This document contains no calculations or measurements, only machine-learned estimates of what each named method would give. Some random noise has been added.

At the surrogate r2SCAN level, the interface segregation energy for Mn at an interstitial site in the interfacial region of Os/Si(111) (remark: an idealized interface) is about -2.9 eV.
Using surrogate r2SCAN, we find that the bulk-to-interface segregation energy for interstitial Pt at the interface that Si(110) forms with Cu (fcc) (remark: an idealized interface) is -1.71 eV.
The surrogate r2SCAN data give the segregation energy (negative when the best interface site is more stable than a site inside the semiconductor) for the Cr_i defect at the interface of SiGe(100) with an overlayer of HfSi (remark: an idealized interface) as about -2.6 eV.
The surrogate r2SCAN result for the segregation energy per dopant atom of the HfRh/Si(111) interface with interstitial Sc (remark: an idealized interface) is -3.0 eV.
Based on surrogate r2SCAN, the segregation energy (negative when the best interface site is more stable than a site inside the semiconductor) for one Hf atom in an interstitial position at the interface between CoSi$_{2}$ and Si(111) (remark: an idealized interface) is estimated at -1.4 eV.
